Surrogate-model predictions

Calculations on cubic Cu3Au (110) on top of rhombohedral LaCuO2 (01-12) with surrogate r2SCAN+rVV10 (remark: this method failed a lab check: work of separation) yield an ideal work of separation of 1.26 J m⁻².
With surrogate r2SCAN+rVV10, we obtain for Pnnm Pd2B(110) on P4/mbm YB4(100) an ideal work of separation of 3.05 J m⁻².
With surrogate r2SCAN+rVV10, we obtain for I41/amd CaCrO4(100) on Fm-3m GeTe(110) an ideal work of separation of 0.45 J m⁻².
With surrogate r2SCAN+rVV10, we obtain for AlB2-type ThNi2 (10-11) on top of tetragonal K2PtCl4 (111) (remark: this method failed a lab check: work of separation) an ideal work of separation of 1.82 J m⁻².
Calculations on rhombohedral Ni3S2 (21-31) on top of tetragonal ZrO2 (101) with surrogate r2SCAN+rVV10 (remark: this method failed a lab check: work of separation) yield an ideal work of separation of 0.42 J m⁻².
With surrogate r2SCAN+rVV10, we obtain for R-3 Y6WO12(11-20) on F-43m ZnS(110) an ideal work of separation of 0.6 J m⁻².
With surrogate r2SCAN+rVV10, we obtain for P6/mmm NbB2(10-11) on P63mc GaN(10-10) (remark: this method failed a lab check: work of separation) an ideal work of separation of 1.73 J m⁻².
With surrogate r2SCAN+rVV10, we obtain for P6/mmm SrPd5(11-21) on P21/m ZrTe3(001) an ideal work of separation of 1.56 J m⁻².
Calculations on tetragonal Sr2Nb5O9 (001) on top of anti-ThCr2Si2-type La2BiO2 (101) with surrogate r2SCAN+rVV10 yield an ideal work of separation of 1.1 J m⁻².
With surrogate r2SCAN+rVV10, we obtain for tetragonal Nb5Te4 (110) on top of tetragonal Zr2Ni (211) an ideal work of separation of 2.04 J m⁻².
With surrogate r2SCAN+rVV10, we obtain for tetragonal HfO2 (100) on top of orthorhombic InPO4 (010) an ideal work of separation of 1.17 J m⁻².
With surrogate r2SCAN+rVV10, we obtain for cubic BaMoO3 (100) on top of orthorhombic PbZrO3 (100) (remark: this method failed a lab check: work of separation) an ideal work of separation of 1.39 J m⁻².
Calculations on orthorhombic YGe (001) on top of NaCl-type ErAs (100) with surrogate r2SCAN+rVV10 yield an ideal work of separation of 1.25 J m⁻².
With surrogate r2SCAN+rVV10, we obtain for Cmcm YGe(010) on P4mm BaTiO3(210) (remark: this method failed a lab check: work of separation) an ideal work of separation of 1.84 J m⁻².
With surrogate r2SCAN+rVV10, we obtain for Fm-3m NbN(100) on R-3m LaCuO2(01-12) (remark: this method failed a lab check: work of separation) an ideal work of separation of 1.24 J m⁻².
Calculations on B20 PdGa (110) on top of tetragonal PbTiO3 (210) with surrogate r2SCAN+rVV10 (remark: this method failed a lab check: work of separation) yield an ideal work of separation of 1.24 J m⁻².